Machine-learning estimates for materials that may not exist:

We ran ML-r²SCAN on non-crystalline Al0.54Si0.41Ti0.05Ox (remark: a learned potential made the glass) and found that its form. energy is -3.0 eV per atom.